formula & method & remark & Ec − EF at the interface [eV] \\
\hline
Ti3Cu4 on 3C-SiC(110) & ML-r²SCAN with HSE06 band edges & this method failed a lab check & 0.30 \\